Estimates, from a fitted model

# ML-estimated lattice constant a [Å]; ML-estimated thermal expansion coefficient [10⁻⁶/K]; ML-estimated thermal conductivity κ [W/mK]
SmYV$_2$S$_8$ (No. 141), 8.9 8.8 2.40
Mn$_{14}$C (No. 166), 7.0 16.6 4.90
R-3 V8Pd41, 5.08 12.3 19.3
P4/nmm LuHfC, 3.47 6.8 19.5
Fm-3m Eu0.9Ba0.1O, 5.96 15.1 1.87
EuCuTeO (No. 129), 3.95 15.4 2.15
R-3 Zr3Rh4, 9.8 8.8 5.5
P63/m Cu8.06Pd1.794Sb0.05Sn3.096, 7.5 17.8 46.7
Ir$_{0.95}$Sn$_{0.05}$O$_2$ (No. 136), 4.69 4.7 78
LiGa(CO)$_4$ (No. 215), 7.7 11.7 4.33
YbZnSbO (No. 129), 4.00 15.5 1.94
Fd-3m Fe2.64Co0.36O4, 8.2 9.7 6.9
Pd$_3$Ge$_2$ (No. 140), 7.4 14.7 14.5
Cu$_{0.02}$Ti$_{0.98}$ (No. 194), 2.90 8.7 19.5
SrMg$_{0.2}$Ga$_{1.8}$ (No. 129), 5.30 18.9 12.3
YPd$_{1.2}$Ni$_{1.8}$Se$_4$ (No. 223), 6.4 12.8 3.90
Sr$_{1.92}$Ca$_{0.08}$MnO$_2$Cu$_{1.5}$S$_2$ (No. 139), 3.97 14.6 1.91
Ce$_3$DyBr$_3$ (No. 221), 6.6 17.4 2.20
LuGePt$_2$ (No. 194), 4.33 10.8 14.2
I4/mcm Ba0.97Sr0.03La2MnS5, 8.1 15.6 1.01
BaSn$_2$As$_2$ (No. 105), 5.41 13.1 1.63
Cd$_2$P (No. 194), 4.82 18.1 2.83
Nb$_4$Pt$_{0.14}$Si$_{0.94}$Ge$_{0.06}$Sb$_2$ (No. 140), 10.3 9.5 7.8
S$_{0.96}$Al$_{0.04}$ (No. 152), 10.4 26.1 2.05